Nb(110) coating on B-terminated ScB₂(0001)
functional: ML-r²SCAN+rVV10
remark: this method failed a lab check
reversible work per unit area to separate the interface into two free surfaces: 6.56 J m⁻²

Re(0001) on SrMoO4(001) (scheelite structure)
functional: ML-r²SCAN+rVV10
remark: this method failed a lab check
reversible work per unit area to separate the interface into two free surfaces: 1.08 J m⁻²

Ca(001) coating on IrO₂(110)
functional: ML-r²SCAN+rVV10
remark: this method failed a lab check
reversible work per unit area to separate the interface into two free surfaces: 4.03 J m⁻²

Ag(001) coating on Ti-terminated Ti₂SC(0001)
functional: ML-r²SCAN+rVV10
remark: this method failed a lab check
reversible work per unit area to separate the interface into two free surfaces: 3.20 J m⁻²

Sc(0001) coating on corundum-structured In₂O₃(0001)
functional: ML-r²SCAN+rVV10
remark: this method failed a lab check
reversible work per unit area to separate the interface into two free surfaces: 4.16 J m⁻²

Zr(0001) coating on NbSi₂(0001)
functional: ML-r²SCAN+rVV10
remark: this method failed a lab check
reversible work per unit area to separate the interface into two free surfaces: 4.31 J m⁻²

Li(110) on HfGeO4(112) (scheelite structure)
functional: ML-r²SCAN+rVV10
remark: this method failed a lab check
reversible work per unit area to separate the interface into two free surfaces: 2.44 J m⁻²

NiAl(110) coating on RhSi(001)
functional: ML-r²SCAN+rVV10
remark: this method failed a lab check
reversible work per unit area to separate the interface into two free surfaces: 2.86 J m⁻²

Cd(0001) coating on PtCoO₂(11−20)
functional: ML-r²SCAN+rVV10
remark: this method failed a lab check
reversible work per unit area to separate the interface into two free surfaces: 1.66 J m⁻²

Cr(110) coating on W-terminated WC(0001)
functional: ML-r²SCAN+rVV10
remark: this method failed a lab check
reversible work per unit area to separate the interface into two free surfaces: 5.04 J m⁻²

Zn(0001) on MoO2(100) (tugarinovite structure)
functional: ML-r²SCAN+rVV10
remark: this method failed a lab check
reversible work per unit area to separate the interface into two free surfaces: 0.87 J m⁻²

Mo(110) coating on RuSi(110)
functional: ML-r²SCAN+rVV10
remark: this method failed a lab check
reversible work per unit area to separate the interface into two free surfaces: 4.64 J m⁻²

In(101) coating on PdCoO₂(01−11)
functional: ML-r²SCAN+rVV10
remark: this method failed a lab check
reversible work per unit area to separate the interface into two free surfaces: 1.95 J m⁻²

CoAl(110) on KCl(001) (rock salt structure)
functional: ML-r²SCAN+rVV10
remark: this method failed a lab check
reversible work per unit area to separate the interface into two free surfaces: 0.30 J m⁻²

Ag(111) coating on Si₂N₂O(010)
functional: ML-r²SCAN+rVV10
remark: this method failed a lab check
reversible work per unit area to separate the interface into two free surfaces: 1.21 J m⁻²

Zn(0001) on B-ended Mo2B(001) (CuAl2 structure)
functional: ML-r²SCAN+rVV10
remark: this method failed a lab check
reversible work per unit area to separate the interface into two free surfaces: 2.18 J m⁻²

W(110) coating on BeO(11−20)
functional: ML-r²SCAN+rVV10
remark: this method failed a lab check
reversible work per unit area to separate the interface into two free surfaces: 1.14 J m⁻²

Cu(111) coating on LiGaO₂(010)
functional: ML-r²SCAN+rVV10
remark: this method failed a lab check
reversible work per unit area to separate the interface into two free surfaces: 1.25 J m⁻²

Al3Sc(111) on B-ended TaB2(0001) (aluminium diboride structure)
functional: ML-r²SCAN+rVV10
remark: this method failed a lab check
reversible work per unit area to separate the interface into two free surfaces: 2.88 J m⁻²

Li(110) coating on TaC(001)
functional: ML-r²SCAN+rVV10
remark: this method failed a lab check
reversible work per unit area to separate the interface into two free surfaces: 1.81 J m⁻²

Ag(111) coating on Ca-terminated CaZrO₃(010)
functional: ML-r²SCAN+rVV10
remark: this method failed a lab check
reversible work per unit area to separate the interface into two free surfaces: 0.78 J m⁻²

Ag(111) on SiO2(110) (rutile structure)
functional: ML-r²SCAN+rVV10
remark: this method failed a lab check
reversible work per unit area to separate the interface into two free surfaces: 0.66 J m⁻²

CuPd(110) on YAlO3(001) (orthorhombic perovskite structure)
functional: ML-r²SCAN+rVV10
remark: this method failed a lab check
reversible work per unit area to separate the interface into two free surfaces: 1.46 J m⁻²

Cu(111) coating on KBr(110)
functional: ML-r²SCAN+rVV10
remark: this method failed a lab check
reversible work per unit area to separate the interface into two free surfaces: 0.47 J m⁻²

Pt(001) on V-ended VB2(0001) (aluminium diboride structure)
functional: ML-r²SCAN+rVV10
remark: this method failed a lab check
reversible work per unit area to separate the interface into two free surfaces: 6.11 J m⁻²

Os(0001) on TaN-ended Ta2N(11−21) (ε-Fe2N structure)
functional: ML-r²SCAN+rVV10
remark: this method failed a lab check
reversible work per unit area to separate the interface into two free surfaces: 5.16 J m⁻²

Re(0001) coating on La₂O₃(0001)
functional: ML-r²SCAN+rVV10
remark: this method failed a lab check
reversible work per unit area to separate the interface into two free surfaces: 1.34 J m⁻²

Pb(001) coating on Pt₂Si(112)
functional: ML-r²SCAN+rVV10
remark: this method failed a lab check
reversible work per unit area to separate the interface into two free surfaces: 1.69 J m⁻²

Cu₃Au(111) coating on Mo-terminated MoC(0001)
functional: ML-r²SCAN+rVV10
remark: this method failed a lab check
reversible work per unit area to separate the interface into two free surfaces: 3.79 J m⁻²

Sb(0001) coating on AlF₃(10−10)
functional: ML-r²SCAN+rVV10
remark: this method failed a lab check
reversible work per unit area to separate the interface into two free surfaces: 0.19 J m⁻²

TiN(001) coating on RuO₂(101)
functional: ML-r²SCAN+rVV10
remark: this method failed a lab check
reversible work per unit area to separate the interface into two free surfaces: 2.64 J m⁻²

Sb(0001) coating on MgGa₂O₄(001)
functional: ML-r²SCAN+rVV10
remark: this method failed a lab check
reversible work per unit area to separate the interface into two free surfaces: 0.36 J m⁻²